According to ML-HSE06 + spin-orbit coupling, the GaAs0.375Sb0.625/InP heterojunction, pseudomorphic on In0.75Al0.25As(001) (remark: this method failed a lab check) has an electron barrier from the first layer into the second of -0.13 eV.

According to ML-HSE06 + spin-orbit coupling, the ZnTe/InAs0.5P0.5 heterojunction, pseudomorphic on GaSb(001) (remark: this method failed a lab check) has an electron barrier from the first layer into the second of -1.33 eV.

At the ML-HSE06 + spin-orbit coupling level, the In0.125Ga0.875As/GaP heterojunction, pseudomorphic on GaAs(001) (remark: this method failed a lab check) shows an electron barrier from the first layer into the second of 0.17 eV.

According to ML-HSE06 + spin-orbit coupling, the AlAs0.1875P0.8125/In0.75Al0.25As0.75Sb0.25 heterojunction, pseudomorphic on InP(001) (remark: this method failed a lab check) has an electron barrier from the first layer into the second of -0.03 eV.

At the ML-HSE06 + spin-orbit coupling level, In0.0625Ga0.9375P/Al0.625Ga0.375As0.8125P0.1875 on GaAs(001) (remark: this method failed a lab check) shows an electron barrier from the first layer into the second of 0.13 eV.

According to ML-HSE06 + spin-orbit coupling, the Al0.5625Ga0.4375As0.3125P0.6875/In0.0625Al0.875Ga0.0625As heterojunction, pseudomorphic on In0.25Al0.75As(001) (remark: this method failed a lab check) has an electron barrier from the first layer into the second of 0.23 eV.

At the ML-HSE06 + spin-orbit coupling level, the In0.875Ga0.125As/Zn0.0625Cd0.25Mg0.6875Se heterojunction, pseudomorphic on InP(001) (remark: this method failed a lab check) shows an electron barrier from the first layer into the second of 0.87 eV.

According to ML-HSE06 + spin-orbit coupling, AlAs0.6875P0.3125/In0.5625Al0.4375P on GaAs(001) (remark: this method failed a lab check) has an electron barrier from the first layer into the second of 0.22 eV.

According to ML-HSE06 + spin-orbit coupling, AlAs0.1875P0.8125/Ge on Zn0.3125Mg0.6875S(001) (remark: this method failed a lab check) has an electron barrier from the first layer into the second of 0.36 eV.

According to ML-HSE06 + spin-orbit coupling, the ZnS0.125Te0.875/Al0.5Ga0.5As0.375Sb0.625 heterojunction, pseudomorphic on InP(001) (remark: this method failed a lab check) has an electron barrier from the first layer into the second of -0.13 eV.

At the ML-HSE06 + spin-orbit coupling level, the In0.4375Ga0.5625As/In0.625Al0.375P heterojunction, pseudomorphic on Ge(110) (remark: this method failed a lab check) shows an electron barrier from the first layer into the second of 0.46 eV.

At the ML-HSE06 + spin-orbit coupling level, the Al0.125Ga0.875As/Al0.0625Ga0.9375As0.875Sb0.125 heterojunction, pseudomorphic on Hg0.0625Zn0.9375Se(001) (remark: this method failed a lab check) shows an electron barrier from the first layer into the second of -0.04 eV.

According to ML-HSE06 + spin-orbit coupling, the In0.75Al0.25As0.5P0.5/AlAs0.25Sb0.75 heterojunction, pseudomorphic on ZnSe0.3125Te0.6875(110) (remark: this method failed a lab check) has an electron barrier from the first layer into the second of 0.60 eV.

At the ML-HSE06 + spin-orbit coupling level, the In0.625Al0.375P/In0.875Ga0.125P heterojunction, pseudomorphic on InP(001) (remark: this method failed a lab check) shows an electron barrier from the first layer into the second of -0.48 eV.

At the ML-HSE06 + spin-orbit coupling level, Al0.9375Ga0.0625P/Ge on GaP(001) (remark: this method failed a lab check) shows an electron barrier from the first layer into the second of 0.35 eV.

At the ML-HSE06 + spin-orbit coupling level, Si0.34375Ge0.65625/Si0.28125Ge0.59375Sn0.125 on Ge(110) (remark: this method failed a lab check) shows an electron barrier from the first layer into the second of -0.01 eV.

According to ML-HSE06 + spin-orbit coupling, the In0.4375Ga0.5625As/Ge heterojunction, pseudomorphic on GaAs(110) (remark: this method failed a lab check) has an electron barrier from the first layer into the second of 0.23 eV.

According to ML-HSE06 + spin-orbit coupling, the In0.25Ga0.75N/InN heterojunction, pseudomorphic on AlN(0001) (remark: this method failed a lab check) has an electron barrier from the first layer into the second of -0.68 eV.

At the ML-HSE06 + spin-orbit coupling level, the GaAs0.6875Sb0.3125/In0.0625Al0.875Ga0.0625As heterojunction, pseudomorphic on GaSb(001) (remark: this method failed a lab check) shows an electron barrier from the first layer into the second of 0.51 eV.

At the ML-HSE06 + spin-orbit coupling level, In0.125Ga0.875As0.0625P0.9375/In0.0625Al0.9375P on GaP(110) (remark: this method failed a lab check) shows an electron barrier from the first layer into the second of -0.46 eV.

According to ML-HSE06 + spin-orbit coupling, the In0.625Al0.375As/InAs0.9375Sb0.0625 heterojunction, pseudomorphic on InAs(001) (remark: this method failed a lab check) has an electron barrier from the first layer into the second of -0.47 eV.

According to ML-HSE06 + spin-orbit coupling, In0.375Al0.625P0.9375Sb0.0625/GaAs0.5Sb0.5 on Ge(110) (remark: this method failed a lab check) has an electron barrier from the first layer into the second of 0.05 eV.

At the ML-HSE06 + spin-orbit coupling level, In0.3125Al0.6875N/In0.1875Al0.1875Ga0.625N on GaN(0001) (remark: this method failed a lab check) shows an electron barrier from the first layer into the second of -0.10 eV.

At the ML-HSE06 + spin-orbit coupling level, In0.1875Al0.125Ga0.6875Sb/Zn0.25Cd0.75S0.4375Te0.5625 on InP(001) (remark: this method failed a lab check) shows an electron barrier from the first layer into the second of -0.43 eV.